Properties predicted by machine learning for known or invented materials (not first-principles results)

ML-r2SCAN+rVV10 run on La2 O2 Sb3 Sr2 Zr2 [R-3m] finished: K0 = 74 GPa